Machine-learning estimates, not calculations

bulk 2H-MoS2, substitutional N on the S site as a nearest neighbour of substitutional Ni on the Mo site by estimated HSE06 => binding energy (positive if they attract) (N_S(0) + Ni_Mo(0) → N_S–Ni_Mo(0)) 0.26 eV
Si, defect pair of substitutional P and vanadium at an interstitial site by ML-estimated HSE06 => binding energy (positive if they attract) (Fermi level at the conduction band's bottom) 0.51 eV
zinc-blende InP, complex of aluminum replacing an indium atom and zinc substituting for indium by estimated HSE06 => Fermi-level-dependent binding energy at mid-gap -0.03 eV
bulk hexagonal BN, Ge substituting for B and the C_i defect on neighbouring sites by surrogate HSE06 => E_B (neutral) 1.73 eV
β-Si3N4, Br on N's site next to interstitial Fe by surrogate HSE06 => binding energy (positive if they attract) (Fermi level at mid-gap) 0.08 eV
4H-SiC, vanadium-on-silicon substitution next to the manganese interstitial by surrogate HSE06 => binding energy (positive if they attract) (vanadium_Si(+1) + Mn_i(+2) → vanadium_Si–Mn_i(+3)) 0.18 eV
crystalline InGaZnO4, with Ga and Zn ordered in rows, P atom occupying an O site beside Ga substituting for Zn by ML-HSE06 => binding energy (positive if they attract) (Fermi level at mid-gap) -0.14 eV
monoclinic HfO2, complex of oxygen on the hafnium site and interstitial lithium by estimated HSE06 => energy released by the reaction O_Hf(-3) + Li_i(+1) → O_Hf–Li_i(-2) 2.31 eV
monoclinic ZrO2 [P21/c], Ca on Zr's site next to interstitial Cl by surrogate HSE06 => binding energy evaluated at mid-gap 0.83 eV
alpha-quartz SiO2, H_i interstitial beside substitutional Be on the Si sublattice by ML-HSE06 => binding energy evaluated at mid-gap 3.97 eV
wurtzite ZnO, Mo at a site normally held by Zn and C at an interstitial site side by side by surrogate HSE06 => fixed-charge binding energy (q = +3) -0.6 eV
zinc-blende SiGe, nearest-neighbor pair of a Li_Si substitution and indium at a silicon site, an ordered alloy by estimated HSE06 => binding energy for E_F pinned at mid-gap -0.12 eV
theta-Al2O3, As on the O sublattice and Be at a site normally held by Al side by side by ML-HSE06 => binding energy for all-neutral constituents 2.8 eV
bixbyite In2O3 [Ia-3], Ge on the In sublattice as a nearest neighbour of the Br-on-O substitution by ML-HSE06 => binding energy of the +2 complex -0.22 eV
bixbyite Y2O3, single O vacancy as a nearest neighbour of the Cl_O substitutional defect by ML-estimated HSE06 => binding energy of the 0 complex 0.32 eV
hafnon (HfSiO4), V_Si defect adjacent to the La_Hf substitutional defect by ML-predicted HSE06 => binding energy for La_Hf(0) + v_Si(0) → La_Hf–v_Si(0) 1.48 eV
rutile SnO2, Ga_Sn-Li_i pair by ML-HSE06 => binding energy with the Fermi level at the conduction band's bottom 0.72 eV
wurtzite AlN, Mn at an interstitial site immediately neighbouring the B-on-Al substitution by ML-predicted HSE06 => complex binding energy for total charge +2 1.31 eV
germanium, B_Ge-F_i pair by estimated HSE06 => equilibrium binding energy at mid-gap 0.21 eV